Q: What does ML-hybrid DFT (HSE06) give for triclinic TiGe2NbO6 in P1?
A: The estimated VBM–CBM gap is 1.78 eV.

Task: estimate the ML-hybrid DFT (HSE06) result for tetragonal CsRbMgF4 in I4mm.
Answer: estimated VBM–CBM gap 8.22 eV

Task: estimate the ML-hybrid DFT (HSE06) result for orthorhombic Ta2AsS10 in P2_12_12.
Answer: estimated VBM–CBM gap 1.92 eV

Task: estimate the ML-hybrid DFT (HSE06) result for trigonal Gd16Al11HO40 in P-3.
Answer: estimated VBM–CBM gap 5.11 eV